## I4/mmm WSi2(001) on I4/mmm Sr4As2O(001)
ML-r²SCAN+rVV10 results
shortest film–substrate distance: 2.52 angstrom